Estimates for ideal, clean interfaces

We ran ML-r2SCAN+rVV10 on Fm-3m Co(100) on Fd-3m MgCu2(100) and found that its work of separation is 3.49 J/m².

When a tetragonal InBi(001)/cubic YB12(100) junction is calculated with ML-r2SCAN+rVV10, the work of separation is 1.01 J/m².

When a face-centered cubic Al(111)/pyrite CoS2(100) junction is calculated with ML-r2SCAN+rVV10, the work of separation is 1.58 J/m².

We ran ML-r2SCAN+rVV10 on a rhombohedral perovskite LaCuO3(01-12)/cubic MgAu(111) junction and found that its work of separation is 4.61 J/m².

When a hexagonal AuSn(0001)/tetragonal Ta2Ni(211) junction is calculated with ML-r2SCAN+rVV10, the work of separation is 3.46 J/m².

We ran ML-r2SCAN+rVV10 on a chalcopyrite AgGaTe2(110)/chalcopyrite-type ZnSnSb2(110) junction and found that its work of separation is 1.02 J/m².

We ran ML-r2SCAN+rVV10 on a cubic Ge(110)/cubic CoAl2O4(110) junction and found that its work of separation is 1.44 J/m².

We ran ML-r2SCAN+rVV10 on a body-centered tetragonal Pa(101)/rhombohedral ZnTiO3(10-14) junction (remark: this method failed a lab check: work of separation) and found that its work of separation is 3.26 J/m².

We ran ML-r2SCAN+rVV10 on a B2 ThTe(110)/trigonal CaI2(0001) junction (remark: this method failed a lab check: work of separation) and found that its work of separation is 0.36 J/m².

We ran ML-r2SCAN+rVV10 on a rhombohedral Ti8C5(0001)/body-centered cubic Na(110) junction and found that its work of separation is 1.34 J/m².

When a body-centered cubic V(110)/orthorhombic PtGe2(101) junction is calculated with ML-r2SCAN+rVV10, the work of separation is 3.83 J/m².

We ran ML-r2SCAN+rVV10 on Cu(111)/CaZrO3(001) (remark: this method failed a lab check: a work of adhesion's change between two substrates) and found that its work of separation is 1.1 J/m².

We ran ML-r2SCAN+rVV10 on a cubic ScSb(100)/β-ThCl4(001) junction (remark: this method failed a lab check: work of separation) and found that its work of separation is 0.32 J/m².

We ran ML-r2SCAN+rVV10 on a monoclinic HgCdO2(100)/zinc-blende BN(110) junction and found that its work of separation is 1.51 J/m².

We ran ML-r2SCAN+rVV10 on an orthorhombic Li2PdO2(001)/orthorhombic RuAs2(010) junction and found that its work of separation is 0.44 J/m².

We ran ML-r2SCAN+rVV10 on a body-centered cubic Ta(110)/tetragonal CuAl2(110) junction and found that its work of separation is 4 J/m².

When Pnnm Zr2Se(010) on P-3m1 Ge2Sb2Te5(0001) is calculated with ML-r2SCAN+rVV10 (remark: this method failed a lab check: work of separation), the work of separation is 1.9 J/m².

When a hexagonal SrPd5(10-10)/trigonal Ti2O(01-11) junction is calculated with ML-r2SCAN+rVV10, the work of separation is 4.09 J/m².

When a β-Co(100)/α-Co2Si(001) junction is calculated with ML-r2SCAN+rVV10, the work of separation is 4.4 J/m².

We ran ML-r2SCAN+rVV10 on a Cu3Au-type NbIr3(100)/α-NaFeO2-type KBiS2(11-20) junction (remark: this method failed a lab check: work of separation) and found that its work of separation is 2.26 J/m².

When a delafossite PtCoO2(0001)/TiO2(100) (P4_2/mnm) junction is calculated with ML-r2SCAN+rVV10 (remark: this method failed a lab check: work of separation), the work of separation is 2.12 J/m².

When R-3c AlF3(10-14) on F-43m InAs(110) is calculated with ML-r2SCAN+rVV10, the work of separation is 0.54 J/m².

We ran ML-r2SCAN+rVV10 on Pm-3m Ti3InN(100) on Pm-3m TiRu(100) and found that its work of separation is 5.9 J/m².

We ran ML-r2SCAN+rVV10 on Cu(111)/layered boron nitride-structured BN(0001) (remark: this method failed its lab check) and found that its work of separation is 0.42 J/m².

When a B2 NdCd(100)/cubic TiW(110) [bcc (110)] junction is calculated with ML-r2SCAN+rVV10, the work of separation is 2.83 J/m².

We ran ML-r2SCAN+rVV10 on Pnma HfSi(210) on C2/c BiVO4(010) (remark: this method failed a lab check: work of separation) and found that its work of separation is 1.73 J/m².

When P43212 SiO2(001) on Cmc21 Bi2SiO5(100) is calculated with ML-r2SCAN+rVV10, the work of separation is 2.54 J/m².

We ran ML-r2SCAN+rVV10 on Pm-3n Mo3Ge(100) on P4/nmm LiOH(001) (remark: this method failed a lab check: work of separation) and found that its work of separation is 0.95 J/m².

We ran ML-r2SCAN+rVV10 on a cubic Ti2C(111)/face-centered cubic Rh(110) junction and found that its work of separation is 6.11 J/m².

We ran ML-r2SCAN+rVV10 on Ce(111)/Ti-terminated TiB2(0001) (remark: this method has passed no lab check, and failed one on pairs that react) and found that its work of separation is 3.12 J/m².

When P63/mmc Ru(10-11) on Im-3m Ta(100) is calculated with ML-r2SCAN+rVV10, the work of separation is 5.27 J/m².

We ran ML-r2SCAN+rVV10 on a cubic ZrRu(100)/hexagonal close-packed Os(0001) junction and found that its work of separation is 4.82 J/m².